# Machine-learning estimates

We ran ML-r2SCAN+rVV10 on Fe(110) bonded to WSi2(101) (molybdenum disilicide structure) (remark: this method failed a lab check) and found that its equilibrium contact angle is 63 °.
We ran ML-r2SCAN+rVV10 on Al(111) bonded to ZrO2(−111) (baddeleyite structure) (remark: this method failed a lab check) and found that its equilibrium contact angle is 86 °.
We ran ML-r2SCAN+rVV10 on Ag(111) on Ti-ended TiB2(0001) (aluminium diboride structure) (remark: this method failed a lab check) and found that its equilibrium contact angle is 0 °.
We ran ML-r2SCAN+rVV10 on Sb(0001) on AlF3(01−12) (rhombohedral trifluoride structure) (remark: this method failed a lab check) and found that its equilibrium contact angle is 108 °.
When Ni(111) bonded to Al-ended Ti3AlC2(0001) (312 MAX structure) is calculated with ML-r2SCAN+rVV10 (remark: this method failed a lab check), the equilibrium contact angle is 44 °.
We ran ML-r2SCAN+rVV10 on Rh(111) on V-ended SrVO3(001) (cubic perovskite structure) (remark: this method failed a lab check) and found that its equilibrium contact angle is 107 °.
We ran ML-r2SCAN+rVV10 on Mo(110) bonded to Ta-ended TaN(0001) (ε-TaN structure) (remark: this method failed a lab check) and found that its equilibrium contact angle is 31 °.
When Tl(0001) bonded to Ta3N5(110) (pseudobrookite structure) is calculated with ML-r2SCAN+rVV10 (remark: this method failed a lab check), the equilibrium contact angle is 55 °.